Surrogate-model predictions

Task: estimate the ML-HSE result for a complex of substitutional Cu on the Y site and substitutional Mg on the Y site in cubic yttria.
Answer: binding energy (positive if they attract) (between neutral defects) 1.06 eV

Q: What does surrogate HSE give for C on Sn's site next to a vacancy of Sn in rutile SnO2 (P42/mnm)?
A: The binding energy (positive if they attract) (C_Sn(+2) + v_Sn(0) + h⁺ → C_Sn–v_Sn(+3)) is 2.19 eV.

Q: What does ML-HSE give for a complex of a substitutional Sn impurity and the N interstitial in diamond-cubic germanium (Fd-3m, cubic) (remark: shallow levels aren't counted)?
A: The transition level above valence band (0/-1) is 0.67 eV.

Task: estimate the estimated HSE result for a complex of substitutional Sn on the Ga site and a N self-interstitial in wurtzite gallium nitride.
Answer: binding energy (positive if they attract) (Fermi level at mid-gap) -0.53 eV

Task: estimate the ML-predicted HSE result for a complex of a missing O atom and the vanadium interstitial in rhombohedral LAO (R-3c, rhombohedral) (remark: shallow levels aren't counted).
Answer: transition level above valence band (+5/+4) 2 eV

Q: What does ML-estimated r²SCAN give for Bi migration by the vacancy mechanism in SiC (F-43m) (3C, on C's site, paired with a vacancy of C, charge -1)?
A: The migration barrier is 5.26 eV.

Task: estimate the ML-HSE result for a complex of substitutional Ag on the Si site and the F interstitial in quartz (silica) (P3<sub>2</sub>21, trigonal) (remark: shallow levels aren't counted).
Answer: transition level below conduction band (-3/-4) 2.74 eV

Q: What does ML-predicted HSE give for a complex of substitutional Cl on the O site and substitutional S on the O site in cubic indium(III) oxide (remark: shallow levels aren't counted)?
A: The transition level above valence band (+3/+1) is 1.3 eV.